Values estimated by a neural network for materials that may not exist

Calculations on trigonal O2STm2 (P-3m1) with ML-r²SCAN+rVV10 yield a mean κ_lat at 300 K with no phonon–isotope scattering (r2SCAN phonon BTE) of 18.1 W/(m·K).